Machine-learning estimates, not calculations

ML-predicted r2SCAN+rVV10 gives P-3m1 BaMg2Sb2(0001) on P42/mnm TiO2(101) a W_sep of 0.92 J m⁻².
ML-predicted r2SCAN+rVV10 predicts that Pnma Nb2C(100) on P-3m1 Sm2O2S(01-11) (remark: this method failed a lab check: work of separation) has a W_sep of 2.16 J m⁻².
ML-predicted r2SCAN+rVV10 gives I4/mmm In(101) on Cmcm ScGe(111) a W_sep of 1.24 J m⁻².
ML-predicted r2SCAN+rVV10 predicts that Fm-3m LaS(100) on P63mc CdS(10-10) (remark: this method failed a lab check: work of separation) has a W_sep of 0.97 J m⁻².
ML-predicted r2SCAN+rVV10 gives the Fe(110) [Im3̄m]/In(110) [I4/mmm] interface a W_sep of 2.44 J m⁻².
ML-predicted r2SCAN+rVV10 predicts that the Mg(101̄1) [P6₃/mmc]/MgGeAs₂(100) [I4̄2d] interface (remark: this method failed a lab check: work of separation) has a W_sep of 1.36 J m⁻².
ML-predicted r2SCAN+rVV10 gives the MgGeN₂(100) [Pna2₁]/ZnSiO₃(110) [C2/c] interface a W_sep of 1.62 J m⁻².
ML-predicted r2SCAN+rVV10 gives the AuSn(101̄1) [P6₃/mmc]/KO(010) [Cmce] interface (remark: this method failed a lab check: work of separation) a W_sep of 0.62 J m⁻².
ML-predicted r2SCAN+rVV10 gives F-43m TiNiSn(100) on P63/mmc InGaO3(11-20) a W_sep of 2.35 J m⁻².
ML-predicted r2SCAN+rVV10 gives the YCu₅(101̄0) [P6/mmm]/AlB₂(0001) [P6/mmm] interface a W_sep of 3.5 J m⁻².
ML-predicted r2SCAN+rVV10 gives the interface between Sr(001) and ZnGa₂O₄(001) (spinel type) (remark: this method failed a lab check: a work of adhesion's change between two substrates) a W_sep of 1.69 J m⁻².
ML-predicted r2SCAN+rVV10 gives the Nb₂B₃(111) [Cmcm]/BaPd(010) [Cmcm] interface a W_sep of 1.76 J m⁻².
ML-predicted r2SCAN+rVV10 gives the Cr(100) [Im3̄m]/Lu₂WO₆(001) [P2/c] interface (remark: this method failed a lab check: work of separation) a W_sep of 2.28 J m⁻².
ML-predicted r2SCAN+rVV10 gives the interface between Pd(111) and CoSi(110) (FeSi type) (remark: this method has passed no lab check, and failed one on pairs that react) a W_sep of 3.9 J m⁻².
ML-predicted r2SCAN+rVV10 predicts that the ZrGeO₄(112) [I4₁/a]/ZnSnSb₂(101) [I4̄2d] interface has a W_sep of 0.96 J m⁻².
ML-predicted r2SCAN+rVV10 gives the interface between Ca(111) and InTaO₄(010) (wolframite type) (remark: this method failed a lab check: a work of adhesion's change between two substrates) a W_sep of 2.64 J m⁻².
ML-predicted r2SCAN+rVV10 predicts that the CoSn₂(100) [I4/mcm]/Co₂MnSi(110) [Fm3̄m] interface has a W_sep of 2.23 J m⁻².
ML-predicted r2SCAN+rVV10 gives Pm-3m VRh3(110) on Fm-3m MgO(100) (remark: this method failed a lab check: work of separation) a W_sep of 1.23 J m⁻².
ML-predicted r2SCAN+rVV10 gives the LaGaO₃(100) [Pnma]/Na₂S(110) [Fm3̄m] interface a W_sep of 0.98 J m⁻².
ML-predicted r2SCAN+rVV10 predicts that I4/mmm Nd2O2Te(103) on F-43m CdSe(110) has a W_sep of 0.65 J m⁻².
ML-predicted r2SCAN+rVV10 gives the CaSO₄(010) [Cmcm]/SrO(100) [Fm3̄m] interface a W_sep of 0.6 J m⁻².
ML-predicted r2SCAN+rVV10 gives the PtSi(100) [Pnma]/LiPb(112̄0) [R3̄m] interface a W_sep of 1.67 J m⁻².
ML-predicted r2SCAN+rVV10 gives the AlAs(110) [F4̄3m]/K₂HgO₂(001) [I4/mmm] interface a W_sep of 0.31 J m⁻².
ML-predicted r2SCAN+rVV10 predicts that Au(001) on TaSi2(0001) (C40 structure) (remark: this method has passed no lab check, and failed one on pairs that react) has a W_sep of 2.96 J m⁻².